Machine-learning estimates, not calculations

Im-3m K(110) on R-3c InF3(01-12) | surrogate r2SCAN+rVV10 (remark: this method failed a lab check: work of separation) | work of separation W_sep 2.02 J m-2
magnesium hydride (100)/lithium tantalate (11-20) interface | surrogate r2SCAN+rVV10 | work of separation W_sep 2.09 J m-2
tungsten mononitride (0001)/Cu3Al(100) interface | surrogate r2SCAN+rVV10 | work of separation W_sep 4.67 J m-2
cobalt disilicide (110)/niobium diantimonide (001) interface | surrogate r2SCAN+rVV10 | work of separation W_sep 3.34 J m-2
niobium(110)/yttrium diboride (10-11) interface | surrogate r2SCAN+rVV10 | work of separation W_sep 3.54 J m-2
Ag2BaS2(0001)/silicon(110) interface | surrogate r2SCAN+rVV10 | work of separation W_sep 1.16 J m-2
P63mc InN(10-10) on Fm-3m MgO(100) | surrogate r2SCAN+rVV10 | work of separation W_sep 1.16 J m-2
pentatungsten trisilicide (100)/AlB2-type yttrium disilicide (11-20) interface | surrogate r2SCAN+rVV10 | work of separation W_sep 2.24 J m-2
Ru4Si3(001)/Ba3SnO(100) interface | surrogate r2SCAN+rVV10 | work of separation W_sep 2.24 J m-2
niobium digermanide (10-10)/nickel monosilicide (001) interface | surrogate r2SCAN+rVV10 | work of separation W_sep 3.27 J m-2
Ta2GaC(0001)/palladium silicide (11-21) interface | surrogate r2SCAN+rVV10 | work of separation W_sep 4.3 J m-2
PtIn2(111)/antimony selenide (100) interface | surrogate r2SCAN+rVV10 (remark: this method failed a lab check: work of separation) | work of separation W_sep 0.5 J m-2
Hf-terminated strontium hafnate (101)/lead(001) interface | surrogate r2SCAN+rVV10 (remark: this method failed a lab check: a work of adhesion's change between two substrates) | work of separation W_sep 0.66 J m-2
I4/mmm NbGa3(101) on P-31m SrSb2O6(10-11) | surrogate r2SCAN+rVV10 (remark: this method failed a lab check: work of separation) | work of separation W_sep 2.17 J m-2
Nb6C5(11-1)/platinum(111) interface | surrogate r2SCAN+rVV10 | work of separation W_sep 4.43 J m-2
P63mc ZnS(0001)A on R-3m Bi2Te2S(0001) | surrogate r2SCAN+rVV10 | work of separation W_sep 0.22 J m-2
Ta3B2(100)/Na2PtO2(010) interface | surrogate r2SCAN+rVV10 (remark: this method failed a lab check: work of separation) | work of separation W_sep 2 J m-2
Pbcn W2C(010) on C2/c Ta2O5(110) | surrogate r2SCAN+rVV10 (remark: this method failed a lab check: work of separation) | work of separation W_sep 2.27 J m-2
diiron boride (001)/ThNi2(0001) interface | surrogate r2SCAN+rVV10 | work of separation W_sep 5.35 J m-2
CuAu(001)/AuSn(10-10) interface | surrogate r2SCAN+rVV10 | work of separation W_sep 2.23 J m-2
nickel carbide (11-23)/NbIr(100) interface | surrogate r2SCAN+rVV10 | work of separation W_sep 4.68 J m-2
BaZrN2(001)/rubidium manganese fluoride (100) interface | surrogate r2SCAN+rVV10 | work of separation W_sep 2.08 J m-2
sodium chloride (110)/tantalum(110) interface | surrogate r2SCAN+rVV10 (remark: this method failed a lab check: a work of adhesion's change between two substrates) | work of separation W_sep 0.66 J m-2
boron phosphide (110)/copper germanium selenide (010) interface | surrogate r2SCAN+rVV10 | work of separation W_sep 1.32 J m-2